ML estimates for possibly hypothetical materials

formula & space group & functional & result \\
\hline
La$_3$Mg$_3$Zn$_2$Ag$_2$P$_7$ & P6$_3$/m, no. 176 & ML-r²SCAN+rVV10 & distance to the next conduction band 0.09 eV \\
Ba$_{21}$Y$_9$SiO$_4$ & Cmc2$_1$, no. 36 & ML-r²SCAN+rVV10 & predicted band gap with spin-orbit coupling 0.01 eV \\